S2Se2TaTl3 [#35] was studied in ML-DFT-HSE06, where its estimated minimum direct band gap with spin-orbit coupling equals 2.57 eV.
Within ML-r2SCAN+rVV10, Dy8K2S13 [#12] is found to have a cohesive energy per atom of 5.72 eV/atom.
Within ML-DFT-r2SCAN, Cr3O28Sr17Zn2 [#12] is found to have a vibrational contribution to the free energy at 600 K of -93 meV/atom.
AgBr11Cd8Cs [#216] was studied in ML-DFT-r2SCAN, where its maximum longitudinal piezoelectric strain coefficient equals 9.7 pC/N.